Surrogate-model predictions

ML-predicted DFT-HSE06 run on β-gallium oxide [C2/m], complex of lanthanum substituting for gallium and a cobalt interstitial finished: pair binding energy (La_Ga^{1+} + Co_i^{2+} ⇌ (La_Ga-Co_i)^{3+}, energy cost of separating the pair) = -0.35 eV
surrogate DFT-HSE06 run on 4H-SiC [P63mc], B on Si's site next to F on C's site finished: pair binding energy (EF at midgap, energy cost of separating the pair) = 2.22 eV
ML-estimated DFT-HSE06 run on monoclinic hafnium oxide, complex of tantalum substituting for hafnium and titanium substituting for hafnium finished: pair binding energy (neutral pair from neutral constituents, energy cost of separating the pair) = 1.16 eV
estimated DFT-HSE06 run on diamond cubic Si [Fd-3m], Te on Si's site next to interstitial Mn finished: pair binding energy (Te_Si^{1+} + Mn_i^{1+} ⇌ (Te_Si-Mn_i)^{2+}, energy cost of separating the pair) = 0.26 eV